Wherever a method is named below, the value is a machine-learned estimate of what it would give, not a calculation or measurement. Some random noise has been added.

The pair binding energy (neutral pair from neutral constituents, energy released on pairing) obtained with ML-estimated DFT-HSE06 for a complex of a sodium substitutional and an iron interstitial defect in α-Ge is 2.2 eV.
Going by ML-estimated DFT-HSE06, the E$_{bind}$ (> 0 is attractive) for neutral defects for the W-Zr pair (W$_\text{i}$–Zr$_\text{i}$) in diamond cubic elemental silicon (Fd$\bar{3}$m, No. 227) should be about 1.1 eV.
For Ni on Ge's site next to Sc on Ge's site in zinc-blende SiGe (F-43m, an ordered alloy), we find the ML-estimated DFT-HSE06 E_bind (neutral pair from neutral constituents, positive if bound) to be 1.09 eV.
Using ML-estimated DFT-HSE06, we find that the binding energy (positive if they attract) (between neutral defects) for substitutional Ni paired with substitutional O (Ni_Ge–O_Ge) in diamond-cubic germanium (Fd-3m) is about 1.2 eV.
Note on Zn on Ge's site next to interstitial Ag in diamond-cubic Ge (Fd-3m): binding energy (positive if they attract) (between neutral defects) with ML-estimated DFT-HSE06 is 1.5 eV.
The short answer is that the ML-estimated DFT-HSE06 binding energy (positive if bound) for neutral defects for a W–La defect pair (WGe–LaGe) in α-Ge is 2.2 eV.
For Cu on Ge's site next to interstitial Zn in zinc-blende SiGe (F-43m, an ordered alloy), the association energy (energy released on pairing) for neutral defects at the ML-estimated DFT-HSE06 level of theory is 1.92 eV.
ML-estimated DFT-HSE06 cluster binding energy (isolated neutral vacancy and dopants minus the neutral cluster) for a cluster of two Zn and one As substituted next to a vacancy in Si-I: 5.1 eV.
The predicted complex binding energy (neutral defects, > 0 is attractive) for Au on Ge's site next to interstitial Co in zinc-blende SiGe (F-43m, an ordered alloy), using ML-estimated DFT-HSE06, is 1.22 eV.
[ML-estimated DFT-HSE06] The pair binding energy (neutral pair from neutral constituents, energy cost of separating the pair) for a pair made of an interstitial C atom and an interstitial Mo atom ($\mathrm{C_{i}}$–$\mathrm{Mo_{i}}$) in Si is 1.76 eV.
The ML-estimated DFT-HSE06 number for the association energy (positive means attraction) for neutral defects of Fe on Si's site next to interstitial Zn in zinc-blende SiGe (F-43m, an ordered alloy) is about 2.0 eV.
ML-estimated DFT-HSE06 neutral-interstitial binding energy for diamond-cubic germanium (Fd-3m, no. 227) containing one silver atom in an interstitial position attached to the dopant-decorated vacancy P2V: 3.6 eV.
In the ML-estimated DFT-HSE06 description of diamond cubic Si (No. 227) containing the molybdenum interstitial attached to a single C4V defect (remark: all defects neutral), the binding energy of the added interstitial is 2.8 eV.
Q: What is the ML-estimated DFT-HSE06 E$_{bind}$ (energy cost of separating the pair) for neutral pair from neutral constituents for the Pd–Pt complex ($\mathrm{Pd_{i}}$–$\mathrm{Pt_{i}}$) in diamond-cubic Ge? A: 1.0 eV.
System: a vacant site bordered by one C and three Te in substitutional positions in Si-I (remark: all defects neutral); functional: ML-estimated DFT-HSE06; total vacancy-dopant binding energy: 9.2 eV.
We consider a complex of a barium substitutional on silicon and the hydrogen interstitial (Ba_{Si}–H_{i}) in zinc-blende GeSi (alloy in an ordered configuration), for which the ML-estimated DFT-HSE06 association energy (energy cost of separating the pair) for neutral pair from neutral constituents is 2.27 eV.
The ML-estimated DFT-HSE06 data give the E_bind (positive if bound) for neutral pair from neutral constituents for substitutional La next to an Ag interstitial defect in germanium as 1.8 eV.
